Estimates for ideal, clean interfaces

compound  theory  remark  work of separation [J m⁻²]
P-3m1 Co2AlSi2(0001) on P42/nmc Nb4O5(201)  ML-r2SCAN+rVV10  -  1.8
Fm-3m Au(110) on I4/mcm V5Si3(110)  ML-r2SCAN+rVV10  -  3.5
rutile-structured GeO2 (100) with a Cu3Au (111) overlayer  ML-r2SCAN+rVV10  this method failed a lab check: a work of adhesion's change between two substrates  0.7
Ia-3 AgSbF6(100) on P4/nmm PbBrF(001)  ML-r2SCAN+rVV10  -  0.4
P6/mmm ScB2(11-20) on Pnma PdSi(011)  ML-r2SCAN+rVV10  -  4.1
diamond-structured C (111) with a Pt (111) overlayer  ML-r2SCAN+rVV10  this method failed its lab check  2.1
BaZrN2 (001) with a Ti8C5 (01-12) overlayer  ML-r2SCAN+rVV10  this method failed a lab check: work of separation  1.5
CaTe (100) with a LaBi (100) overlayer  ML-r2SCAN+rVV10  this method failed a lab check: work of separation  1
LiTl (100) with a CuAl2 (110) overlayer  ML-r2SCAN+rVV10  -  1.6
Pnnm CuSe2(101) on F-43m InAs(100)  ML-r2SCAN+rVV10  this method failed a lab check: work of separation  1.1
Ca2PI (10-14) with a NaI (110) overlayer  ML-r2SCAN+rVV10  -  0.4
P63/mmc Ti(0001) on Fd-3m TiW(111) [bcc (111)]  ML-r2SCAN+rVV10  -  5.1
Sc2C (0001) with a SrAg5 (0001) overlayer  ML-r2SCAN+rVV10  -  2.5
SrTe (100) with a BaSnF6 (01-12) overlayer  ML-r2SCAN+rVV10  -  0.6
V3Sn (110) with a FePd (001) overlayer  ML-r2SCAN+rVV10  -  5.9
PdSe2 (001) with a HfTe3 (001) overlayer  ML-r2SCAN+rVV10  this method failed a lab check: work of separation  0.4